Estimated by a model fitted to DFT

| Compound | Symmetry | Case | Method | Result |
|---|---|---|---|---|
| wurtzite ZnO | P6_3mc | defect pair of the Be interstitial and an Ag dopant on a Zn site (Be_i–Ag_Zn) | surrogate HSE06 hybrid DFT | binding energy for neutral defects (isolated defects minus complex) 3.1 eV |
| ordered Hf0.5Zr0.5O2 | Pc | defect pair of the N interstitial and a W dopant on a Zr site (N_i–W_Zr), alloy in an ordered configuration | ML-estimated HSE06 hybrid DFT | binding energy for E_F at the CBM (isolated defects minus complex) 0.05 eV |
| 2H-MoS2 | P6_3/mmc | defect pair of the Cu interstitial and a Se dopant on a S site (Cu_i–Se_S) | ML-estimated HSE06 hybrid DFT | binding energy for Se_S^× + Cu_i′ → (Se_S-Cu_i)′ (isolated defects minus complex) 0.02 eV |
| h-BN | - | defect pair of a Si dopant on a B site and a C dopant on a B site (Si_B–C_B) | estimated HSE06 hybrid DFT | binding energy for C_B^× + Si_B′ → (C_B-Si_B)′ (isolated defects minus complex) 0.36 eV |